tetragonal NaSnRhO8Se (space group I-4, #82) by ML-r²SCAN => electron mass parallel to the c-axis 10.1 mₑ
K3OsF8 (space group I-42m) by ML-r²SCAN => electron mass parallel to the c-axis 19.8 mₑ